Crystal  Symmetry  Method  Plasma frequency [eV]
orthorhombic ThSi₂  Fmm2, No. 42  ML-r2SCAN meta-GGA  4.19
orthorhombic Zn₂Ga₂CuSi₅Mo₃  Cmmm, No. 65  ML-r2SCAN meta-GGA  3.08
La4PdSn8  Pmm2  ML-r2SCAN meta-GGA  3.25
monoclinic LaSb₂  C2/m, No. 12  ML-r2SCAN+rVV10  2.15